# Approximate values from a learned model for real and hypothetical materials (not simulated directly)

Formula, Theory, Remark, Young's modulus [GPa]
a-Ge30Te60As10, ML-r²SCAN+rVV10, a learned potential made the glass, 22